At the ML-r2SCAN+rVV10 with HSE06 band edges level, Pd(001) on LaInO3(100) shows a Schottky barrier Φn of 2.00 eV.
According to ML-r2SCAN+rVV10 with HSE06 band edges, CuZn(110) on HfGeO4(001) has a Schottky barrier Φn of 1.71 eV.
According to ML-r2SCAN+rVV10 with HSE06 band edges, Cr(110) on ZnO(10−10) has a Schottky barrier Φn of -0.25 eV.
At the ML-r2SCAN+rVV10 with HSE06 band edges level, Ni(111) on NaCl(001) shows a Schottky barrier Φn of 2.73 eV.
According to ML-r2SCAN+rVV10 with HSE06 band edges, Sb(0001) on ZnF2(100) (rutile structure) has a Schottky barrier Φn of 0.60 eV.
According to ML-r2SCAN+rVV10 with HSE06 band edges, CuAu(101) on Sc2Si2O7(110) has a Schottky barrier Φn of 2.22 eV.
According to ML-r2SCAN+rVV10 with HSE06 band edges, Hf(0001) on BaO(001) has a Schottky barrier Φn of -0.07 eV.
According to ML-r2SCAN+rVV10 with HSE06 band edges, Cr(110) on CuAlO2(01−12) (delafossite structure) has a Schottky barrier Φn of 1.71 eV.
According to ML-r2SCAN+rVV10 with HSE06 band edges, Rh(001) on AlN(10−10) has a Schottky barrier Φn of 3.44 eV.
According to ML-r2SCAN+rVV10 with HSE06 band edges, Al(001) on TiO2-ended SrTiO3(001) has a Schottky barrier Φn of 0.05 eV.
According to ML-r2SCAN+rVV10 with HSE06 band edges, CuPd(110) on ThO2(111) has a Schottky barrier Φn of 2.87 eV.
According to ML-r2SCAN+rVV10 with HSE06 band edges, Pd(111) on BeO(10−10) (wurtzite structure) has a Schottky barrier Φn of 5.91 eV.
At the ML-r2SCAN+rVV10 with HSE06 band edges level, Sc(0001) on PbF2(111) shows a Schottky barrier Φn of 1.79 eV.
According to ML-r2SCAN+rVV10 with HSE06 band edges, NiAl(110) on La2SiO5(−101) has a Schottky barrier Φn of 2.58 eV.
At the ML-r2SCAN+rVV10 with HSE06 band edges level, Mo(110) on PbWO4(001) shows a Schottky barrier Φn of 1.35 eV.
At the ML-r2SCAN+rVV10 with HSE06 band edges level, Ni(001) on Si2N2O(010) shows a Schottky barrier Φn of 4.17 eV.